Approximate values: calculated results with some random noise added.

Q: What is the approximate HSE Eb for neutral pair from neutral constituents (> 0 is attractive) for the complex formed by a Be-on-Ga substitution and a Si-on-In substitution (Be_Ga–Si_In) in CuAu-I ordered In0.5Ga0.5As (P-4m2, ordered arrangement of the alloy atoms)? A: 1.0 eV.
Approximate HSE puts the energy at the Ga site in bulk Al0.25Ga0.75As relative to the main interface site for Al- or Ga-site Mn at the Al0.25Ga0.75As-on-GaAs(001) interface (1.56×10¹⁴ cm⁻²) at 0.0 eV.
[approximate HSE] The Eb for Fermi energy at mid-gap (> 0 is attractive) for the complex formed by a N-on-O substitution and Li in an interstitial position (N_O–Li_i) in zinc(II) oxide (ZnO) is 0.35 eV.
Entry for P_i diffusion in cuprite dicopper oxide (Pn-3m, q = -1) (remark: 1 of the search's elastic bands or relaxations gave no result, which could hide a lower path; In r2SCAN the search met a form with two or more host atoms on other elements' sites, 1.6 eV under the path's top; The lowest form's or the saddle's largest moves, in the smaller cell and then in HSE06, add up to over 0.8 Å, so HSE06's value is less sure): approximate r²SCAN migration barrier for 3D percolation = about 1.9 eV.
The short answer is that the approximate r2SCAN+rVV10 with HSE06 band edges Schottky barrier to the valence band for the tetragonal WSi2(001)/cubic CaTe(100) interface (remark: this method failed a lab check: a barrier's change between two metals on one substrate) is 1.52 eV.
The predicted interfacial segregation energy (Si bulk reference) for Sn replacing Ge or Si at the interface between Ge and the Si(001) substrate (1.69×10¹⁴ cm⁻²), using approximate HSE, is 0.00 eV.
Within the approximate r²SCAN approximation, the (2+/+) defect level above the top of the valence band for the complex formed by a S-on-O substitution and K in an interstitial position (S_O–K_i) in low quartz (silicon dioxide) (remark: S_O–K_i(+2) is lower with its parts further apart; S_O–K_i(+1) is lower with its parts further apart) takes the value -0.26 eV.
Note on vanadium (V, which isn't a vacancy) on Si's site next to interstitial C in 4H-SiC (P63mc): Eb for neutral pair from neutral constituents (> 0 is attractive) with approximate HSE is 2.3 eV.
Evaluating the segregation energy E_seg from the Si0.5Ge0.5 interior for the Si0.5Ge0.5/Si(111) heterostructure with an interfacial Ge or Si atom replaced by Pb (1.95×10¹⁴ cm⁻²) (remark: the alloy is an ordered stand-in) with approximate r²SCAN gives -0.09 eV.
